Estimated by a model fitted to DFT

Calculations on the Zr<sub>5</sub>Si<sub>3</sub>(0001)/Ag<sub>2</sub>BaSnS<sub>4</sub>(010) interface with ML-r²SCAN+rVV10 (remark: this method failed a lab check: work of separation) yield a W<sub>sep</sub> of 2.4 J/m^2.
With ML-r²SCAN+rVV10, we obtain for the As(0001)/FeSi<sub>2</sub>(110) interface (remark: this method failed a lab check: work of separation) a W<sub>sep</sub> of 1.13 J/m^2.
Calculations on the Y<sub>2</sub>C(0001)/BaMg<sub>2</sub>Bi<sub>2</sub>(10-11) interface with ML-r²SCAN+rVV10 (remark: this method failed a lab check: work of separation) yield a W<sub>sep</sub> of 1.08 J/m^2.
With ML-r²SCAN+rVV10, we obtain for a Li(110)/tugarinovite-structured MoO<sub>2</sub>(100) stack (remark: this method has passed no lab check, and failed one on pairs that react) a W<sub>sep</sub> of 2.39 J/m^2.
With ML-r²SCAN+rVV10, we obtain for the Mn<sub>2</sub>Au(001)/PbF<sub>4</sub>(001) interface (remark: this method failed a lab check: work of separation) a W<sub>sep</sub> of 4.72 J/m^2.
Calculations on the NdMg<sub>2</sub>(110)/Cs<sub>2</sub>TeCl<sub>6</sub>(110) interface with ML-r²SCAN+rVV10 (remark: this method failed a lab check: work of separation) yield a W<sub>sep</sub> of 2 J/m^2.
With ML-r²SCAN+rVV10, we obtain for the Li(110)/Mo<sub>3</sub>Ge(110) interface a W<sub>sep</sub> of 2.51 J/m^2.
With ML-r²SCAN+rVV10, we obtain for the HfTe<sub>5</sub>(010)/La<sub>3</sub>TaO<sub>7</sub>(110) interface (remark: this method failed a lab check: work of separation) a W<sub>sep</sub> of 0.39 J/m^2.
Calculations on the WN(10-10)/CoSi<sub>2</sub>(110) interface with ML-r²SCAN+rVV10 yield a W<sub>sep</sub> of 2.01 J/m^2.
Calculations on the Cu<sub>3</sub>Au(110)/TbHg(111) interface with ML-r²SCAN+rVV10 yield a W<sub>sep</sub> of 2.73 J/m^2.
With ML-r²SCAN+rVV10, we obtain for the Pa(101)/NiSb(10-10) interface a W<sub>sep</sub> of 2.98 J/m^2.
Calculations on the TiAl(110)/Ag(110) interface with ML-r²SCAN+rVV10 yield a W<sub>sep</sub> of 2.43 J/m^2.
Calculations on the LaTaO<sub>4</sub>(001)/FeAs<sub>2</sub>(010) interface with ML-r²SCAN+rVV10 yield a W<sub>sep</sub> of 0.49 J/m^2.
With ML-r²SCAN+rVV10, we obtain for the TiB<sub>2</sub>(0001)/TiAl(110) interface a W<sub>sep</sub> of 5.03 J/m^2.
With ML-r²SCAN+rVV10, we obtain for P63mc ZnO(10-10) on Fm-3m BaTe(100) a W<sub>sep</sub> of 1.34 J/m^2.
With ML-r²SCAN+rVV10, we obtain for the AuSn<sub>4</sub>(001)/PtSn(10-10) interface a W<sub>sep</sub> of 1.54 J/m^2.